Estimates, from a fitted model

Columns: ML-estimated band gap [eV]; ML-estimated shear modulus [GPa]; ML-estimated thermal conductivity [W/(m K)]; ML-estimated microhardness [GPa]; ML-estimated compression modulus [GPa]
Nb2Ga2Ru2O11: 1.47 74 3.40 10.8 195
In1.2Cu0.96S2.04: 1.42 25.1 4.38 2.59 65
In0.5088Ba0.0212Ga0.37Al0.1As: 0.94 33.8 3.88 4.77 66
Lu1.9Fe0.1Si2O7: 5.00 72 6.0 10.8 170
Cu1.001Ga4.386S0.25Se8.363: 1.75 23.4 2.19 3.14 47.0
K2Sm3Sb2O3F15: 5.30 26.1 0.92 2.94 52
Sn0.76Pb0.24Se (Fm-3m): 0.10 26.3 1.55 0.64 51
CrAgH6O5F3: 2.53 8.9 1.05 1.31 26.0
CuCo(CN)4: 3.08 11.2 3.45 2.80 43.0
P0.23As0.77In: 0.58 30.0 11.9 4.01 60
Ca4Mg3Sc2S10: 3.07 37.1 2.23 3.45 63
InAs0.06Sb0.94: 0.16 22.4 7.2 2.64 47.5
Ni0.03Zn0.97OP0.02: 3.40 44.0 14.1 5.01 141
BaHo0.5Tm1.5Te4: 1.34 22.2 0.87 1.91 41.2
KEuSiO4: 3.36 39.4 4.01 6.8 84
K4Hg0.95Mg0.05P2: 1.43 8.4 1.28 1.13 18.7